Values estimated by a neural network (not calculations):

Calculations on Ti2N2Se (C2/c) with ML-r2SCAN meta-GGA yield a B/G of 2.14. With ML-r2SCAN meta-GGA, we obtain for MnScCoSe4 (Imma) a B/G of 2.46. Calculations on SrZnO2 (Pnma) with ML-r2SCAN meta-GGA yield a B/G of 1.92. With ML-r2SCAN meta-GGA, we obtain for NbZn5Fe5W8Au (Pbcm) a B/G of 2.26.